Approximate values from a learned model for real and hypothetical materials:

ML-r2SCAN+rVV10 with HSE06 band edges predicts that I-42d AgInSe2(101) on Fm-3m Mg2Ge(110) has a valence offset (film less substrate) of -0.98 eV.
ML-r2SCAN+rVV10 with HSE06 band edges predicts that Fm-3m NaCl(100) on P3121 Se(10-10) has a valence offset (film less substrate) of -2.26 eV.
ML-r2SCAN+rVV10 with HSE06 band edges gives trigonal MgCl₂ (0001)/olivine-type Ca₂GeO₄ (101) a valence offset (film less substrate) of -3.26 eV.
ML-r2SCAN+rVV10 with HSE06 band edges predicts that trigonal Rb₂PtC₂ (101̄0)/wurtzite-derived Zn₂PN₃ (100) has a valence offset (film less substrate) of 1.84 eV.
ML-r2SCAN+rVV10 with HSE06 band edges gives cubic CdS (110)/cubic Rb₂Se (111) a valence offset (film less substrate) of -1.15 eV.
ML-r2SCAN+rVV10 with HSE06 band edges gives cubic MgAl₂O₄ (100)/tetragonal AgGaSe₂ (101) a valence offset (film less substrate) of -3.24 eV.
ML-r2SCAN+rVV10 with HSE06 band edges gives anti-PbCl2-type Cs₂S (001)/cubic CsHgF₃ (100) a valence offset (film less substrate) of 1.74 eV.
ML-r2SCAN+rVV10 with HSE06 band edges predicts that tetragonal LiOH (001)/monoclinic Ga₂O₃ (100) has a valence offset (film less substrate) of 0.17 eV.
ML-r2SCAN+rVV10 with HSE06 band edges gives cubic BaSnO₃ (100)/cubic GaP (110) a valence offset (film less substrate) of -1.90 eV.
ML-r2SCAN+rVV10 with HSE06 band edges gives rhombohedral GeTe (112̄0)/tetragonal Ga₂AsP (112) [zincblende (110)] a valence offset (film less substrate) of 0.53 eV.
ML-r2SCAN+rVV10 with HSE06 band edges predicts that R-3m CuInO2(11-20) on P63/mmc LiO(11-20) has a valence offset (film less substrate) of 1.59 eV.
ML-r2SCAN+rVV10 with HSE06 band edges predicts that pyrochlore Gd₂Ti₂O₇ (100)/triclinic Bi₄O₇ (010) (remark: 4f levels left out) has a valence offset (film less substrate) of -0.87 eV.
ML-r2SCAN+rVV10 with HSE06 band edges gives F-43m ZnS(110) on I41/a SrMoO4(112) a valence offset (film less substrate) of 2.39 eV.
ML-r2SCAN+rVV10 with HSE06 band edges predicts that F-43m AlP(110) on P42/nmc ZrO2(100) has a valence offset (film less substrate) of 3.36 eV.
ML-r2SCAN+rVV10 with HSE06 band edges gives monoclinic La₂Si₂O₇ (001)/cubic SrTiO₃ (110) a valence offset (film less substrate) of -0.57 eV.
ML-r2SCAN+rVV10 with HSE06 band edges gives cubic K₂Pt (111)/tetragonal GeO₂ (110) a valence offset (film less substrate) of 3.73 eV.